Estimates from a network trained on simulations for real and hypothetical materials (not simulated directly):

| compound | theory | estimated band gap [eV] |
|---|---|---|
| double perovskite YSr₂SbO₆ | ML-r2SCAN+rVV10 | 4.8 |